Estimated by a model fitted to DFT

NaCl(110) [Fm-3m] on CuBr(110) [F-43m] by ML-estimated r²SCAN+rVV10 → work of separation 0.5 J/m²
Ho(10-10) [P63/mmc] on W(100) [Pm-3n] by ML-estimated r²SCAN+rVV10 → work of separation 3.9 J/m²
P6/mmm LaZn5(11-21) on P63/mmc Be(0001) by ML-estimated r²SCAN+rVV10 → work of separation 2.3 J/m²
W(100) [Im-3m] on Ba3V2O8(01-12) [R-3m] by ML-estimated r²SCAN+rVV10 (remark: this method failed a lab check: work of separation) → work of separation 1.5 J/m²
Li(100) [Im-3m] on Ag3Sn(100) [Pmmn] by ML-estimated r²SCAN+rVV10 → work of separation 1.6 J/m²
Na(110) in contact with MgF2(110) by ML-estimated r²SCAN+rVV10 (remark: this method failed a lab check: a work of adhesion's change between two substrates) → work of separation 0.5 J/m²
Ta2Se3(10-1) [P21/m] on Au(100) [Fm-3m] by ML-estimated r²SCAN+rVV10 → work of separation 0.9 J/m²
P4/nmm BiOI(001) on P63/m Si3N4(10-10) by ML-estimated r²SCAN+rVV10 → work of separation 0.4 J/m²
TiGa3(112) [I4/mmm] on K(110) [Im-3m] by ML-estimated r²SCAN+rVV10 → work of separation 0.9 J/m²
PtSb(10-10) [P63/mmc] on Pt2Si(112) [I4/mmm] by ML-estimated r²SCAN+rVV10 → work of separation 2 J/m²
BaHCl(001) [P4/nmm] on GeO2(100) [P42/mnm] by ML-estimated r²SCAN+rVV10 → work of separation 0.6 J/m²
NbPd3(112) [I4/mmm] on SrCaGe(001) [Pnma] by ML-estimated r²SCAN+rVV10 (remark: this method failed a lab check: work of separation) → work of separation 2.1 J/m²